Estimates, from a fitted model

Columns: ML-estimated lattice part of the thermal conductivity [W/(m K)]; ML-estimated enthalpy of formation from the elements [eV/atom]; ML-estimated thermal conductivity [W/mK]; ML-estimated bulk modulus B [GPa]; ML-estimated characteristic Debye temperature [K]
MgGeSb2, 6.3 -0.16 6.5 49.0 230
K2LiNbS4, 0.83 -1.37 1.20 18.8 210
Ba3Sb3Ga, 0.81 -1.03 0.86 30.6 180
InAg5Te4, 0.288 -0.20 0.287 39.7 140
AlTe, 4.77 -0.52 7.9 27.9 200
Ti0.34Nb0.51CoSb, 4.70 -0.46 6.0 141 370
GeBiSbS4, 0.72 -0.36 0.77 33.4 220
Nb0.43Ta0.43SSb, 4.80 -0.74 4.78 118 330